ML-DFT-r2SCAN predicts that a NbC/CdSe(0001) stack has an interface energy of 0.4 J/m².

ML-r2SCAN+rVV10 gives a (11-20)-oriented SeO3 surface (R-3, no. 148) a surface energy of 0.3 J/m².

ML-HSE06 on a learned potential's paths predicts that radium vacancy hopping in RaO2 (I4/mmm, no. 139) (ion charge: 2, path: the easiest) has a migration barrier of 1.1 eV.

ML-DFT-r2SCAN predicts that a (112)-oriented LiFe8Al7 surface (P4/mmm, no. 123) has an adsorption energy of COOH by r2SCAN of -1.8 eV.

ML-DFT-r2SCAN predicts that Y8AuSb3Te4 (R-3m) has a shear modulus of 35 GPa.

ML-r2SCAN+rVV10 with HSE06 band edges gives hexagonal MoTe2(0001) covered by KH(100) a valence offset (film less substrate) of 0.1 eV.

an ML model of the study of adsorption in HSE06 (starting from r2SCAN's structures) gives a (001)-oriented Sc2RhIn surface (P4/mmm, no. 123) an adsorption energy of OH by HSE06 of -2.1 eV.

ML-DFT-r2SCAN predicts that Li2Y6Hf11N20 (P3m1) has a bulk modulus of 190 GPa.